Estimated by a model fitted to DFT

R3̄m RbDyO₂(0001) deposited on R3m CsGeI₃(112̄0) was studied in ML-estimated r²SCAN+rVV10, where its work of separation per unit area equals 0.26 J m⁻². Within ML-estimated r²SCAN+rVV10, Fm3̄m Ni(100) deposited on I4/m Zr₅Te₄(110) is found to have a work of separation per unit area of 2.29 J m⁻². Fm3̄m TiN(100) deposited on P4₂/n Ag₄SiO₄(101) was studied in ML-estimated r²SCAN+rVV10 (remark: this method failed a lab check: work of separation), where its work of separation per unit area equals 1.83 J m⁻². Within ML-estimated r²SCAN+rVV10, Pm3̄m Cu₃Au(100) deposited on Fm3̄m LiBr(110) (remark: this method failed a lab check: work of separation) is found to have a work of separation per unit area of 0.65 J m⁻². Pm-3m HoTl(110) on I4/mmm Ba4Sb2O(101) was studied in ML-estimated r²SCAN+rVV10 (remark: this method failed a lab check: work of separation), where its work of separation per unit area equals 1.01 J m⁻². I41/amd WB(112) on P63/mmc Zr(10-11) was studied in ML-estimated r²SCAN+rVV10, where its work of separation per unit area equals 4.62 J m⁻². Within ML-estimated r²SCAN+rVV10, I4/mcm Zr2Ni(101) on Pm-3m TbHg(100) is found to have a work of separation per unit area of 2.98 J m⁻². Within ML-estimated r²SCAN+rVV10, P63/mmc Ta2GaC(0001) on P4/nmm CuMnAs(100) is found to have a work of separation per unit area of 3.71 J m⁻². Within ML-estimated r²SCAN+rVV10, Pbcn W₂C(010) deposited on P4₂/mnm SnO₂(100) (remark: this method failed a lab check: work of separation) is found to have a work of separation per unit area of 3.16 J m⁻². Within ML-estimated r²SCAN+rVV10, Fd3̄m YNi₂(100) deposited on P6/mmm YGa₂(0001) is found to have a work of separation per unit area of 3.04 J m⁻². Within ML-estimated r²SCAN+rVV10, Pm-3m YB6(111) on I4/mmm VNi3(112) is found to have a work of separation per unit area of 3.48 J m⁻². Within ML-estimated r²SCAN+rVV10, the NbSi₂(112̄1)/Cu(111) interface (remark: this method has passed no lab check, and failed one on pairs that react) is found to have an interface separation energy of 3.39 J m⁻². P6̄2m Pd₂Ge(101̄0) deposited on Pm3̄m Sr₃BiN(110) was studied in ML-estimated r²SCAN+rVV10 (remark: this method failed a lab check: work of separation), where its work of separation per unit area equals 1.46 J m⁻². P63/mmc Ho(10-10) on I4/mcm Zr2Si(101) was studied in ML-estimated r²SCAN+rVV10, where its work of separation per unit area equals 2.84 J m⁻². Pm-3n Mo3Ga(111) on P-3m1 Zr5Te6(10-10) was studied in ML-estimated r²SCAN+rVV10, where its work of separation per unit area equals 2.71 J m⁻². Within ML-estimated r²SCAN+rVV10, Pm3̄m YbIn(111) deposited on P6/mmm ThIr₅(0001) is found to have a work of separation per unit area of 4.29 J m⁻². P6₃/mmc Ti₂AlN(0001) deposited on F4̄3m ScNiBi(100) was studied in ML-estimated r²SCAN+rVV10 (remark: this method failed a lab check: work of separation), where its work of separation per unit area equals 2.95 J m⁻². Fm3̄m SrO(100) deposited on P4/nmm WO₃(001) was studied in ML-estimated r²SCAN+rVV10, where its work of separation per unit area equals 0.48 J m⁻². Within ML-estimated r²SCAN+rVV10, Pm3̄m TmIn₃(110) deposited on P3̄1m BaSb₂O₆(101̄1) (remark: this method failed a lab check: work of separation) is found to have a work of separation per unit area of 2.16 J m⁻². P6₃/mmc Ta₂AlC(0001) deposited on P3̄m1 MgBe₂N₂(0001) was studied in ML-estimated r²SCAN+rVV10 (remark: this method failed a lab check: work of separation), where its work of separation per unit area equals 4.09 J m⁻². Within ML-estimated r²SCAN+rVV10, Fd3̄m ZrW₂(111) deposited on P4₂/mnm TiO₂(101) (remark: this method failed a lab check: work of separation) is found to have a work of separation per unit area of 3.33 J m⁻². Within ML-estimated r²SCAN+rVV10, the CaMoO₄(001)/TiAl(101) interface (remark: this method failed a lab check: a work of adhesion's change between two substrates) is found to have an interface separation energy of 2.02 J m⁻². Pm3̄m VIr₃(111) deposited on P6₃/mmc MoTe₂(0001) was studied in ML-estimated r²SCAN+rVV10 (remark: this method failed a lab check: work of separation), where its work of separation per unit area equals 1.47 J m⁻². Within ML-estimated r²SCAN+rVV10, Pnnm FeP₂(001) deposited on Fm3̄m Ar(110) is found to have a work of separation per unit area of 0.16 J m⁻².